Machine-learning estimates, not calculations

ML-estimated r2SCAN+rVV10 gives BaPd(010) with a ZrB2(0001) overlayer a work of separation (WoS) of 1.9 J m⁻².
ML-estimated r2SCAN+rVV10 predicts that AgAlO2(11-20) with a MgBe2N2(0001) overlayer has a work of separation (WoS) of 1.2 J m⁻².
ML-estimated r2SCAN+rVV10 predicts that Ni(111) on CeO2(110) (fluorite structure) (remark: this method failed a lab check: a work of adhesion's change between two substrates) has an interfacial cleavage energy of 1.6 J m⁻².
ML-estimated r2SCAN+rVV10 gives ErAuSn(110) with a RuTe2(110) overlayer a work of separation (WoS) of 2.1 J m⁻².
ML-estimated r2SCAN+rVV10 predicts that LiZnP(110) with a Li(110) overlayer (remark: this method failed a lab check: work of separation) has a work of separation (WoS) of 1.1 J m⁻².
ML-estimated r2SCAN+rVV10 gives Pt(100) with a tetragonal MoO2(100) overlayer a work of separation (WoS) of 1.9 J m⁻².
ML-estimated r2SCAN+rVV10 gives ZrPtGe(001) with a Ta5B6(010) overlayer a work of separation (WoS) of 3.9 J m⁻².
ML-estimated r2SCAN+rVV10 gives CaF2(111) with a V6C5(0001) overlayer (remark: this method failed a lab check: work of separation) a work of separation (WoS) of 0.8 J m⁻².
ML-estimated r2SCAN+rVV10 predicts that BP(111)B with a TmIn3(111) overlayer (remark: this method failed a lab check: work of separation) has a work of separation (WoS) of 2.1 J m⁻².
ML-estimated r2SCAN+rVV10 predicts that Pm-3m LaPb3(111) on Fd-3m LiGa(111) has a work of separation (WoS) of 0.9 J m⁻².
ML-estimated r2SCAN+rVV10 gives cubic CdS(100) with a Ba2SnO4(001) overlayer a work of separation (WoS) of 0.8 J m⁻².
ML-estimated r2SCAN+rVV10 predicts that CaAgP(10-10) with a Co2Si(101) overlayer (remark: this method failed a lab check: work of separation) has a work of separation (WoS) of 3.1 J m⁻².
ML-estimated r2SCAN+rVV10 predicts that Al3Sc(111) on Sr-ended SrVO3(001) (cubic perovskite structure) (remark: this method has passed no lab check, and failed one on pairs that react) has an interfacial cleavage energy of 0.9 J m⁻².
ML-estimated r2SCAN+rVV10 gives ThN(100) with a LaBi(100) overlayer a work of separation (WoS) of 1.2 J m⁻².
ML-estimated r2SCAN+rVV10 predicts that SrZn2P2(10-11) with a Cr5B3(112) overlayer (remark: this method failed a lab check: work of separation) has a work of separation (WoS) of 2.2 J m⁻².
ML-estimated r2SCAN+rVV10 predicts that Ca2Si(001) with a K2S3(100) overlayer has a work of separation (WoS) of 1.6 J m⁻².
ML-estimated r2SCAN+rVV10 predicts that NdGa2(0001) with a V6Si5(110) overlayer has a work of separation (WoS) of 3.1 J m⁻².
ML-estimated r2SCAN+rVV10 predicts that P63mc CdS(11-20) on F-43m AlAs(110) has a work of separation (WoS) of 0.8 J m⁻².
ML-estimated r2SCAN+rVV10 gives SnS2(0001) with a GeS(100) overlayer a work of separation (WoS) of 0.3 J m⁻².
ML-estimated r2SCAN+rVV10 predicts that WSe2(0001) with a MnTiO3(0001) overlayer has a work of separation (WoS) of 0.5 J m⁻².
ML-estimated r2SCAN+rVV10 predicts that Pm-3m HfRu(100) on C2/m Gd3BiO3(100) (remark: this method failed a lab check: work of separation) has a work of separation (WoS) of 3 J m⁻².
ML-estimated r2SCAN+rVV10 predicts that MgSiAs2(001) with a BaZrN2(001) overlayer has a work of separation (WoS) of 1.4 J m⁻².
ML-estimated r2SCAN+rVV10 gives La(001) on a NaTaO3(120) substrate (remark: this method failed a lab check: a work of adhesion's change between two substrates) an interfacial cleavage energy of 1.5 J m⁻².
ML-estimated r2SCAN+rVV10 gives hexagonal BN(0001) with a SrGa2Te4(110) overlayer a work of separation (WoS) of 0.2 J m⁻².
ML-estimated r2SCAN+rVV10 predicts that Mg2Sn(111) with a MoSe2(0001) overlayer has a work of separation (WoS) of 0.5 J m⁻².
ML-estimated r2SCAN+rVV10 predicts that Ca(100) with a Lu(0001) overlayer has a work of separation (WoS) of 1.6 J m⁻².
ML-estimated r2SCAN+rVV10 gives Cd(0001) on ThO2(110) (fluorite structure) (remark: this method failed a lab check: a work of adhesion's change between two substrates) an interfacial cleavage energy of 0.7 J m⁻².
ML-estimated r2SCAN+rVV10 predicts that P6/mmm YB2(10-11) on Pmmn RuB2(001) has a work of separation (WoS) of 3 J m⁻².
ML-estimated r2SCAN+rVV10 predicts that Si3Ge(112) [diamond structure (110)] with a K3OI(100) overlayer has a work of separation (WoS) of 1.8 J m⁻².
ML-estimated r2SCAN+rVV10 gives KF(100) with a Bi2TeO6(010) overlayer a work of separation (WoS) of 0.7 J m⁻².
ML-estimated r2SCAN+rVV10 predicts that Sb2Te3(0001) with a TaNi2(110) overlayer (remark: this method failed a lab check: work of separation) has a work of separation (WoS) of 1.6 J m⁻².
ML-estimated r2SCAN+rVV10 gives InN(0001)B with a tetragonal HfO2(101) overlayer a work of separation (WoS) of 2.6 J m⁻².